Machine-learning estimates, not calculations

estimated r2SCAN predicts that S_{i} diffusion in HfO2 in P21/c (monoclinic, neutral) has a migration barrier of 1.74 eV.
ML-estimated HSE06 predicts that Si_{i} diffusion in GaP (+2 charge state) has a migration barrier of 1.25 eV.
estimated r2SCAN predicts that Rh-vacancy-assisted migration of Rh-site Ga in Rh has a migration barrier of 1.74 eV.
estimated r2SCAN predicts that C-vacancy-assisted migration of C-site Ge in TaC in Fm-3m (rock-salt) has a migration barrier of 4.23 eV.
estimated r2SCAN gives Si migration by the vacancy mechanism in TaN in P-6m2 (WC-type, on N's site, paired with a vacancy of N) a migration barrier of 5.3 eV.
ML-predicted r2SCAN gives Hf_{i} diffusion in SiC in P63mc (4H, +2 charge state) a migration barrier of 2.28 eV.
ML-r2SCAN gives Nb migration by the vacancy mechanism in AlAs in F-43m (zinc-blende, on Al's site, paired with a vacancy of Al, charge -1) a migration barrier of 1.99 eV.
estimated r2SCAN predicts that Se_{i} diffusion in GeO2 in P3121 (α-quartz, +1 charge state) has a migration barrier of 0.88 eV.
ML-estimated HSE06 gives O-vacancy-assisted migration of O-site Te in SiO2 in P3221 (α-quartz, +2 charge state) a migration barrier of 4.13 eV.
estimated r2SCAN gives O-vacancy-assisted migration of O-site C in La2O3 in P-3m1 (hexagonal, -2 charge state) a migration barrier of 2.19 eV.
ML-r2SCAN predicts that Ge-vacancy-assisted migration of Ge-site Re in Ge (+1 charge state) has a migration barrier of 1.66 eV.
ML-estimated r2SCAN gives Ru_{i} diffusion in SiGe in F-43m (ordered zinc-blende, +2 charge state) a migration barrier of 1.25 eV.
ML-predicted r2SCAN predicts that Pt_{i} diffusion in AlN (+2 charge state) has a migration barrier of 1.62 eV.
estimated r2SCAN predicts that Mo_{i} diffusion in BAs in F-43m (zinc-blende, neutral) has a migration barrier of 2.56 eV.
ML-r2SCAN gives Mn_{i} diffusion in YOF in R-3m (rhombohedral, +2 charge state) a migration barrier of 1.36 eV.
ML-predicted r2SCAN gives Fe_{i} diffusion in ZrSiO4 in I41/amd (zircon-type, +2 charge state) a migration barrier of 0.42 eV.
estimated r2SCAN predicts that Br_{i} diffusion in Sc2O3 in Ia-3 (bixbyite, +1 charge state) has a migration barrier of 1.59 eV.
ML-r2SCAN predicts that As migration by the vacancy mechanism in Ga2O3 in C2/m (β-phase, on O's site, paired with a vacancy of O, charge -1) has a migration barrier of 3.58 eV.
ML-estimated r2SCAN predicts that B_{i} diffusion in ZnO (-1 charge state) has a migration barrier of 1.35 eV.
ML-predicted r2SCAN gives Mn migration by the interstitial mechanism in Si in Fd-3m (diamond-cubic, charge -1) a migration barrier of 0.71 eV.
ML-predicted r2SCAN gives W_{i} diffusion in ZnTe (+1 charge state) a migration barrier of 1.01 eV.
ML-estimated r2SCAN gives Bi_{i} diffusion in GaAs (-1 charge state) a migration barrier of 1 eV.
ML-r2SCAN gives Zn-vacancy-assisted migration of Zn-site La in ZnS in F-43m (zinc-blende, -1 charge state) a migration barrier of 1.8 eV.
ML-HSE06 gives Pd_{i} diffusion in SnO2 in P42/mnm (rutile, neutral) a migration barrier of 0.33 eV.
estimated HSE06 predicts that Se-vacancy-assisted migration of Se-site Te in ZnSe (neutral) has a migration barrier of 2.47 eV.
ML-estimated r2SCAN gives Ni migration by the interstitial mechanism in Al2O3 in C2/m (θ-phase, charge +1) a migration barrier of 0.17 eV.
ML-r2SCAN predicts that Ni-vacancy-assisted migration of Ni-site B in NiSi in Pnma (orthorhombic) has a migration barrier of 2.01 eV.
estimated r2SCAN gives Mo_{i} diffusion in InGaAs2 in P-4m2 (ordered zinc-blende, +1 charge state) a migration barrier of 0.66 eV.
surrogate r2SCAN predicts that Cl migration by the interstitial mechanism in WS2 in P63/mmc (bulk 2H, charge -1) has a migration barrier of 1.02 eV.
estimated HSE06 gives Ga migration by the interstitial mechanism in Si3N4 in P63/m (β-phase, charge -1) a migration barrier of 0.22 eV.
ML-predicted HSE06 predicts that Fe migration by the interstitial mechanism in SnO in P4/nmm (tetragonal, charge 0) has a migration barrier of 0.68 eV.
surrogate r2SCAN gives Au-vacancy-assisted migration of Au-site Pd in Au a migration barrier of 0.97 eV.